Machine-learning estimates, not calculations

When ScGe(111) on top of Ni3Sn4(100) is calculated with ML-r²SCAN+rVV10, the W_sep is 2.58 J/m^2. We ran ML-r²SCAN+rVV10 on Sn(100) on Ti5Si3(10−10) (Mn5Si3 structure) (remark: this method has passed no lab check, and failed one on pairs that react) and found that its W_sep is 1.97 J/m^2. When RuO2(101) on top of HgF2(100) is calculated with ML-r²SCAN+rVV10 (remark: this method failed a lab check: work of separation), the W_sep is 1.82 J/m^2. We ran ML-r²SCAN+rVV10 on F-43m AlP(100) on Pca21 Bi2MoO6(100) and found that its W_sep is 1.66 J/m^2. When LaGa2(0001) on top of Na2Te(111) is calculated with ML-r²SCAN+rVV10 (remark: this method failed a lab check: work of separation), the W_sep is 0.6 J/m^2. When Hf5Te4(110) on top of NdPt2(110) is calculated with ML-r²SCAN+rVV10, the W_sep is 1.98 J/m^2. When Ni3Si(111) on top of Tb(10-11) is calculated with ML-r²SCAN+rVV10, the W_sep is 3.37 J/m^2. We ran ML-r²SCAN+rVV10 on PdSe2(001) on top of InN(10-10) and found that its W_sep is 0.77 J/m^2. When VB(010) on top of Ti(0001) is calculated with ML-r²SCAN+rVV10, the W_sep is 5.34 J/m^2. When HfRu(100) on top of bcc W(110) is calculated with ML-r²SCAN+rVV10, the W_sep is 5.65 J/m^2. When AlB2-type YSi2(11-20) on top of Cd(0001) is calculated with ML-r²SCAN+rVV10, the W_sep is 0.98 J/m^2. We ran ML-r²SCAN+rVV10 on Si(110) on top of FeSi(110) and found that its W_sep is 3.24 J/m^2.